Estimates, from a fitted model

Importantly, the ML-estimated fundamental band gap of Gd<sub>3</sub>YS<sub>6</sub> is 2.8 electron-volts.

The ML-estimated band gap of NbSiO4 at room temperature is 2.05 eV.

Cu1.96Zn0.99Ge0.28Si0.74S0.04Se3.96 | ML-estimated band gap | 1.9 electron-volts

As a reference point, Ce<sub>3</sub>AsS<sub>5</sub>Br<sub>2</sub> (#9) has an ML-estimated band gap energy of 2.35 eV.

Typical value at room temperature, ML-estimated energy gap of AgCoSeF: 1.32 eV

So the ML-estimated forbidden gap of In<sub>2</sub>Te<sub>2</sub>S is 0.69 eV.

For comparison, Al<sub>0.256</sub>B<sub>0.384</sub>In<sub>0.13</sub>Ga<sub>0.23</sub>N has an ML-estimated band gap of 3.56 eV.

Students should remember that Na<sub>6</sub>As<sub>4</sub>Pb<sub>3</sub>S<sub>16</sub> has an ML-estimated band gap of 2.10 eV.